These calculated values have been blurred a little, so none is exact

monoclinic HfO2 [P21/c], N_O-Cu_i pair by approximate HSE06 → ε(+2/+1) above the valence band maximum 1.61 eV